Machine-learning estimates, not calculations

1. cubic Rh<sub>2</sub>P(111)/cubic GaAs(111)B interface: ML-predicted r²SCAN+rVV10 (remark: this method failed a lab check: work of separation) interfacial work of separation 2.2 J/m2
2. cubic Al(110)/tetragonal Ni<sub>2</sub>B(110) interface: ML-predicted r²SCAN+rVV10 interfacial work of separation 4.2 J/m2
3. P-3m1 Co2AlSi2(0001) on Cmc21 Al4CO4(110): ML-predicted r²SCAN+rVV10 (remark: this method failed a lab check: work of separation) interfacial work of separation 1 J/m2
4. hexagonal Tc(10-10)/tetragonal NbIr(110) interface: ML-predicted r²SCAN+rVV10 interfacial work of separation 5.2 J/m2
5. cubic InTe(110)/trigonal Ho<sub>2</sub>O<sub>2</sub>Se(01-11) interface: ML-predicted r²SCAN+rVV10 (remark: this method failed a lab check: work of separation) interfacial work of separation 0.5 J/m2
6. P4/mmm CoPt(101) on Im-3m W(110): ML-predicted r²SCAN+rVV10 interfacial work of separation 5.1 J/m2
7. monoclinic ZrTe<sub>3</sub>(001)/cubic Co(100) interface: ML-predicted r²SCAN+rVV10 interfacial work of separation 1.4 J/m2
8. P63/mcm Hf5Ge3(10-10) on Pna21 CdP2(100): ML-predicted r²SCAN+rVV10 (remark: this method failed a lab check: work of separation) interfacial work of separation 2 J/m2
9. orthorhombic Ti<sub>3</sub>B<sub>4</sub>(001)/hexagonal AuSn(10-10) interface: ML-predicted r²SCAN+rVV10 interfacial work of separation 2.7 J/m2
10. cubic Pt(100)/orthorhombic Pb<sub>3</sub>O<sub>4</sub>(100) interface: ML-predicted r²SCAN+rVV10 (remark: this method failed a lab check: work of separation) interfacial work of separation 1.5 J/m2
11. RuB<sub>2</sub>(110) with an Al<sub>3</sub>Sc(111) overlayer: ML-predicted r²SCAN+rVV10 (remark: this method has passed no lab check, and failed one on pairs that react) interfacial work of separation 3.3 J/m2
12. Be(0001) on NiSi(111) (MnP structure): ML-predicted r²SCAN+rVV10 (remark: this method has passed no lab check, and failed one on pairs that react) interfacial work of separation 2.8 J/m2